ML estimates.

crystal, symmetry, case, theory, result
CsAu(TeS4)2, #12, -, ML-r2SCAN meta-GGA, electron density of states mass 2.2 m_e
aluminum orthoborate, #167, hydrogen at an interstitial site, "ML-r²SCAN+rVV10, against HSE06's band edges", "defect's deepest level, from the nearer band edge 3.6 eV"
La2Ni4AgAs3, #115, -, ML-r2SCAN meta-GGA, elastic constant (C44) 54 GPa
BaSr3Zr, #107, -, ML-r²SCAN+rVV10, Debye temperature 144 K
Cs2RbSc4Mn5O18, P1, -, ML-r²SCAN+U, electron density of states mass 7 m_e
Tl2U3S8, #12, 300 K, ML-r²SCAN+rVV10, frequency below which heat is carried (50%) 24 cm-1
Rh3Cu3Mg2, #47, -, ML-r2SCAN meta-GGA, resistivity times mean free path along worst axis 13 ×10⁻¹⁶ Ω m²
LaPdGaY2, #44, -, ML-r2SCAN meta-GGA, mean interband ε2 from 800 to 2500 nm 37
V3BC, #63, -, ML-r2SCAN meta-GGA, log moment slope with log volume 9.5
KBaPaS4, I4mm, -, ML-r²SCAN+rVV10, predicted least direct gap with spin-orbit coupling 1.5 eV
Mg3NbV3PtW4, #8, -, ML-r2SCAN meta-GGA, elastic constant (C66) 74 GPa
Ba5Er8Zn4O21, #87, -, ML-r2SCAN meta-GGA, hole mass (in the ab plane) 4 m_e